Estimated by a model fitted to DFT

## Ccce AuSn4(010) on P-6m2 NbN(10-12)
ML-estimated r²SCAN+rVV10 results
work of separation: 2.84 J/m²

## ScAlO3(100)/Bi12GeO20(110)
ML-estimated r²SCAN+rVV10 results
work of separation: 1.2 J/m²

## Ti9Se2(100)/tetragonal ZrO2(100)
ML-estimated r²SCAN+rVV10 results
remark: this method failed a lab check: work of separation
work of separation: 2.49 J/m²

## Pd2Ge(10-10)/SnTe(110)
ML-estimated r²SCAN+rVV10 results
remark: this method failed a lab check: work of separation
work of separation: 1.49 J/m²

## Ag(110)/BaF2(111)
ML-estimated r²SCAN+rVV10 results
remark: this method failed a lab check: work of separation
work of separation: 0.44 J/m²

## BaZrN2(001)/cubic C(110)
ML-estimated r²SCAN+rVV10 results
work of separation: 1.03 J/m²

## Zr5Te4(100)/SnO2(100)
ML-estimated r²SCAN+rVV10 results
remark: this method failed a lab check: work of separation
work of separation: 1.39 J/m²

## Al(100)/Ga2Se3(010)
ML-estimated r²SCAN+rVV10 results
remark: this method failed a lab check: work of separation
work of separation: 0.82 J/m²

## Nb(110)/ZnWO4(010) (wolframite structure) stack
ML-estimated r²SCAN+rVV10 results
remark: this method failed a lab check: a work of adhesion's change between two substrates
work of separation: 2.1 J/m²

## Gd2BiO2(001)/Ca2AsI(10-14)
ML-estimated r²SCAN+rVV10 results
remark: this method failed a lab check: work of separation
work of separation: 0.89 J/m²

## PrMg2(100)/LiH(100)
ML-estimated r²SCAN+rVV10 results
remark: this method failed a lab check: work of separation
work of separation: 0.71 J/m²

## PtCoO2(01-12)/In(101)
ML-estimated r²SCAN+rVV10 results
work of separation: 1.68 J/m²

## Pm-3m ScPt3(110) on Ia-3 La2O3(110)
ML-estimated r²SCAN+rVV10 results
remark: this method failed a lab check: work of separation
work of separation: 2.01 J/m²

## LiPd(10-10)/NaYS2(0001)
ML-estimated r²SCAN+rVV10 results
remark: this method failed a lab check: work of separation
work of separation: 0.77 J/m²

## V(110)/InGaSb2(100) [zincblende (110)]
ML-estimated r²SCAN+rVV10 results
remark: this method failed a lab check: work of separation
work of separation: 2.41 J/m²

## Pmn21 WTe2(001) on Pm-3n Mo3Ga(111)
ML-estimated r²SCAN+rVV10 results
work of separation: 1.83 J/m²